Approximate values: calculated results with some random noise added.

Note on Al_i migration in fluorite-type calcium difluoride (q=+3) (remark: 2 of the search's elastic bands or relaxations gave no result, which could hide a lower path): three-dimensional migration energy with approximate DFT-r2SCAN is 1.40 eV.
For the Eb (energy cost of separating the pair) for neutral pair from neutral constituents for the Mn–F complex (MnGa–FN) in wurtzite gallium mononitride (P63mc, no. 186), the approximate DFT-HSE06 value is about 2.0 eV.
The value we adopt for the approximate DFT-r2SCAN activation energy for diffusion of vacancy-assisted diffusion of substitutional Zr on Ni sites in fcc nickel is about 2.26 eV.
Note on interfacial Cu_i in GaP/Si(001) (impurity sheet density 1.69×10¹⁴ cm⁻²): interfacial interstitial energy relative to the main interface site with approximate DFT-HSE06 is about 0.0 eV.
Checked the approximate DFT-r2SCAN metastable (+2/+1) double donor level above the valence band for B on Ga's site next to interstitial Ga in wurtzite GaN (P63mc) and got about 0.37 eV.
We consider Zr3Ta on top of amorphous HfO2 (remark: a learned potential made the glass), for which the approximate DFT-r2SCAN work of adhesion Wad for rigid separation is 3.49 J/m^2.
The approximate r2SCAN+rVV10 with HSE06 band edges data give the Ev(CaMnO3) - Ev(Ca3VN3) for a film of CaMnO3(010) (Pnma) on Ca3VN3(100) (Cmcm) as -1.96 eV.
Applied to Pca21 HfO2(110) on F-43m GaAs(110), approximate r2SCAN+rVV10 gives the work of separation per unit area as about 0.48 J/m^2.
